According to ML-r2SCAN+rVV10 with HSE06 band edges, monolayer PdSe2 on W(111) (remark: this method failed a lab check) has an electron injection barrier of 1.3 eV.
According to ML-r2SCAN+rVV10 with HSE06 band edges, a TiSe2 contact to InSe monolayer (remark: this method failed a lab check) has an electron injection barrier of 1.3 eV.